Surrogate-model predictions

1. P213 RuGe(110) on P-4m2 InGaAs2(112) [zincblende (110)]: estimated r2SCAN+rVV10 work of separation 1.3 J/m²
2. monoclinic Ni3Sn4(001) covered by cubic CoSi2(110): estimated r2SCAN+rVV10 work of separation 2.7 J/m²
3. rhombohedral Zr3O(0001) covered by hexagonal WN(10-12): estimated r2SCAN+rVV10 work of separation 4.5 J/m²
4. Al3Sc(111) on top of cubic perovskite-type SrVO3(110): estimated r2SCAN+rVV10 (remark: this method has passed no lab check, and failed one on pairs that react) work of separation 1.6 J/m²
5. cubic Ir(100) covered by hexagonal Zr5Si3(10-10): estimated r2SCAN+rVV10 work of separation 6.2 J/m²
6. cubic Al(100) covered by tetragonal Ta5Ge3(110): estimated r2SCAN+rVV10 work of separation 3.4 J/m²
7. cubic ZnSe(100) covered by cubic LiBr(100): estimated r2SCAN+rVV10 work of separation 0.5 J/m²
8. hexagonal TaB2(10-11) covered by cubic YPt3(100): estimated r2SCAN+rVV10 work of separation 3.9 J/m²
9. monoclinic GdTaO4(001) covered by cubic NiO(100): estimated r2SCAN+rVV10 work of separation 1 J/m²
10. TiSi2(001) (Fddd) covered by hexagonal HfB2(0001): estimated r2SCAN+rVV10 work of separation 4.6 J/m²
11. orthorhombic CaTi2O4(001) covered by tetragonal TiGa3(112): estimated r2SCAN+rVV10 work of separation 1.8 J/m²
12. trigonal BaMg2Sb2(0001) covered by hexagonal Na3P(0001): estimated r2SCAN+rVV10 work of separation 1.3 J/m²